1. amorphous Al₁₃.₅Ta₁₂.₅Si₉.₆O₅₁.₅N₁₂.₉: an ML model of a learned potential density 4.76 g/cm³
2. Pt₁₂TaY₃ in P4/mmm, no. 123: ML-DFT (r2SCAN) shear modulus 88 GPa
3. amorphous Te₁₉.₈Al₁₆.₂O₆₄: ML-r2SCAN+rVV10 (remark: a learned potential made the glass) Young's modulus 64 GPa
4. Co₂Mn₂La₃Ge₄ in C2/m, no. 12: ML-DFT (r2SCAN) shear modulus 47.7 GPa